BiVOF₅ (space group P2₁/c), paired V-on-Bi and Bi-on-V antisites, charge: 0 by ML-r2SCAN+U -> energy to exchange two nearby atoms 2.6 eV
Bi₃Ca₅F (space group I4/mcm), interstitial hydrogen atom, growth conditions most conducive to defect formation by ML-r2SCAN+rVV10 with HSE06 band edges (remark: further charges may be stable) -> formation energy with Fermi level in mid gap 0.6 eV
AuCo2O4 (space group P2/c) by ML-hybrid DFT (HSE06) -> predicted band gap 1.5 eV
K2SrPu3O12 (space group P-1) by ML-DFT (r2SCAN) -> hole mass 14 m_e
Al₂MnCaO₆ (space group P2₁2₁2₁) by ML-r2SCAN+U (remark: without LO-TO splitting) -> highest zone-center phonon frequency 818 cm-1
HfTiW2C4 (space group P-3m1), W and C on each other's sites, charge: 0 by ML-DFT (r2SCAN) -> energy to exchange two nearby atoms 10.0 eV
ZrPbS₃ (space group Pnma) by ML-r2SCAN and r2SCAN+rVV10 -> static dielectric constant 34
single-layer GeSe on a Sb (0001) electrode by ML-r2SCAN+rVV10 with HSE06 band edges (remark: this method failed a lab check) -> electron barrier 1.0 eV
Zn₃MgS₄ (space group I-42m), substitutional iodine on the sulfur site, growth conditions most conducive to defect formation by ML-r2SCAN with HSE06 band edges (remark: further charges may be stable) -> formation energy with Fermi level in mid gap 0.8 eV
amorphous Si–Zr–B–O–N (36.4 at.% Si, 2.5 at.% Zr, 2 at.% B, 16 at.% O and 43.2 at.% N) by ML-DFT (r2SCAN) (remark: a learned potential made the glass) -> static dielectric constant 8
CsNaYbNbO5 (space group P4/nmm) by ML-r2SCAN and HSE06 -> static dielectric constant 12
SnAgLa₃S₇ (space group P6₃) by ML-r2SCAN and r2SCAN+rVV10 -> static dielectric constant 16
BiScSn6O16 (space group C2/m) by ML-r2SCAN and HSE06 -> electronic permittivity 4.1
Nb₂YC₃ (space group P-3m1), neutral missing carbon atom, C-rich chemical potentials by ML-DFT (r2SCAN) -> formation energy -0.1 eV
BaBeFeSe3 (space group Cmcm) by ML-r2SCAN+rVV10 -> formation energy -1.2 eV/atom
C₆H₆ClNO₂ (space group P2₁/m) by ML-r2SCAN+rVV10 (remark: without LO-TO splitting) -> highest zone-center phonon frequency 3336 cm-1